Neither calculated nor measured, every value below is a machine-learned model's estimate of what the named method would find. Some random noise has been added.

The neutral binding energy (referenced to the two isolated neutral defects, positive if pairing is favoured) for the first-neighbour pair formed by interstitial F and a single Au atom replacing Ge in SiGe, ordered as zinc blende (the real alloy is random), according to ML-predicted HSE06, is 0.9 eV.
Entry for a pair of adjacent defects in SiGe comprising the Zr-on-Ge substitution and Mn occupying one Si site: ML-predicted HSE06 defect-pair binding energy (all species neutral, positive for attraction) = 1.9 eV.
For an interface holding an amount of Si equivalent to 1.07 ML between Ag(001) and Ta-ended ε-TaN-type TaN(0001) (remark: not checked against measurements), the ML-predicted r2SCAN relaxed work of separation (impurity left on the energetically preferred surface) is 1.5 J/m².
Within ML-predicted HSE06, the defect binding energy (pair and separate parts all uncharged, positive means bound) for O on the Si sublattice with Ca at a site normally held by Ge as its nearest neighbour in SiGe (F-43m) comes to 3.99 eV.
Note that the ML-predicted r2SCAN segregation energy (final minus initial energy as the dopant leaves the semiconductor interior for the best interface site) for an interface between HfMo2 and Si(001) containing Se occupying one Si site (remark: an idealized interface) is -2.6 eV.
The entry for Zr-ended SrZrO3(010) (orthorhombic perovskite structure) covered first with 13.4 F atoms per square nanometre and then with TiN(001) (remark: not checked against measurements) records the ML-predicted r2SCAN relaxed film-substrate work of separation as about 1.0 J/m2.
The entry for MgO(001) (rock salt structure) covered first with 1.1e15 Cr atoms per square centimetre and then with Ni(001) (remark: this method failed a lab check: a work of adhesion's change between two substrates) records the ML-predicted r2SCAN+rVV10 relaxed work of separation (impurity left on the energetically preferred surface) as about 1.6 J/m².
The ML-predicted r2SCAN value of the impurity-modified work of separation for an overlayer of W(110) on Nb2O5(111) (B-type pentoxide structure) with 6.9 atoms/nm² of F at the buried interface (remark: not checked against measurements) is 0.58 J/m2.
The table lists the ML-predicted HSE06 pairing energy (isolated neutral defects minus neutral pair, positive if bound) for the nearest-neighbour pair of N on the O sublattice and the Se-on-O substitution in β-Ga2O3 as 0.4 eV.
The table lists the ML-predicted HSE06 binding energy (energy released when two neutral defects form a neutral pair) for substitutional Cu on the Sc site directly beside the Zn interstitial in bixbyite Sc2O3 as 6.56 eV.
The ML-predicted r2SCAN+rVV10 film-substrate work of separation (including relaxation, with the impurity remaining on the surface where it is more stable) for an overlayer of Nb(110) on MgTiO3(10-14) (ilmenite structure) with a sheet density of 1.1e15 C atoms per cm² at the buried interface (remark: this method failed a lab check: a work of adhesion's change between two substrates) is 0.6 J/m².
Result for the AgMg(110)/Mg-ended MgB2(0001) (aluminium diboride structure) interface with 12.3 Zr atoms per square nanometre (remark: not checked against measurements), ML-predicted r2SCAN level, interfacial work of separation: 2.60 J/m².
[ML-predicted r2SCAN+rVV10] The relaxed work of adhesion for an overlayer of Nb(110) on SrO-ended SrTiO3(001) (cubic perovskite structure) with B impurities at 1.1e15 cm⁻² at the buried interface (remark: this method failed a lab check: a work of adhesion's change between two substrates) is 1.7 J/m².
